Estimates for ideal, clean interfaces

surrogate r2SCAN+rVV10 gives Fd-3m HfW2(111) on P21/m Ir4Si5(001) a work of separation of 4.6 J/m². surrogate r2SCAN+rVV10 gives the MoP(10-10)/AgAlS2(110) interface (remark: this method failed a lab check: work of separation) a work of separation of 0.93 J/m². surrogate r2SCAN+rVV10 predicts that the Ru(0001)/Mo5Si3(110) interface has a work of separation of 5.42 J/m². surrogate r2SCAN+rVV10 predicts that the Co2B(110)/Li2Se(111) interface (remark: this method failed a lab check: work of separation) has a work of separation of 1.73 J/m². surrogate r2SCAN+rVV10 predicts that the LiPb(10-11)/tetragonal BaTiO3(100) interface (remark: this method failed a lab check: work of separation) has a work of separation of 1.65 J/m². surrogate r2SCAN+rVV10 predicts that the Hf5Ge3(10-10)/Cd(0001) interface has a work of separation of 2.55 J/m². surrogate r2SCAN+rVV10 predicts that P63/mmc Hf(0001) on Pbam Y4C5(100) has a work of separation of 2.35 J/m². surrogate r2SCAN+rVV10 gives P6/mmm LaGa2(0001) on P63/mcm Zr5Al3C(0001) a work of separation of 2.98 J/m². surrogate r2SCAN+rVV10 predicts that the YScO3(110)/ScAl3N4(010) [wurtzite (11-20)] interface has a work of separation of 2.57 J/m². surrogate r2SCAN+rVV10 predicts that the NbO(100)/Au(110) interface has a work of separation of 3.34 J/m². surrogate r2SCAN+rVV10 predicts that the PtSn2(111)/RbLaSe2(0001) interface (remark: this method failed a lab check: work of separation) has a work of separation of 0.33 J/m². surrogate r2SCAN+rVV10 predicts that the Mg(0001)/AuZn(110) interface has a work of separation of 2.02 J/m². surrogate r2SCAN+rVV10 gives the Zn(0001)/Co2MnGe(110) interface a work of separation of 2.55 J/m². surrogate r2SCAN+rVV10 gives the LaNi2(111)/Ta2AlC(0001) interface a work of separation of 3.22 J/m². surrogate r2SCAN+rVV10 gives the Ta(110)/AuSn(10-11) interface a work of separation of 3.01 J/m². surrogate r2SCAN+rVV10 predicts that the GaSb(100)/PbF2(110) interface has a work of separation of 0.63 J/m². surrogate r2SCAN+rVV10 predicts that Fm-3m Pd(100) on Ia-3 Sc2O3(100) (remark: this method failed a lab check: work of separation) has a work of separation of 1.48 J/m². surrogate r2SCAN+rVV10 predicts that the Li(100)/ZrGe(010) interface has a work of separation of 1.79 J/m². surrogate r2SCAN+rVV10 gives the ScPdSb(110)/GeF2(011) interface a work of separation of 1.09 J/m². surrogate r2SCAN+rVV10 gives P63/mmc Mg(10-10) on C2/c BiVO4(110) (remark: this method failed a lab check: work of separation) a work of separation of 1.59 J/m². surrogate r2SCAN+rVV10 gives the Ag2O(110)/HgF2(110) interface a work of separation of 1.1 J/m². surrogate r2SCAN+rVV10 predicts that the LaS(100)/Fe3Si(111) interface has a work of separation of 1.82 J/m². surrogate r2SCAN+rVV10 predicts that the brookite-type TiO2(110)–Os(0001) interface (remark: this method failed a lab check: a work of adhesion's change between two substrates) has a work of separation of 1.31 J/m². surrogate r2SCAN+rVV10 gives the Pd3Sn(100)/YP(100) interface a work of separation of 2.78 J/m².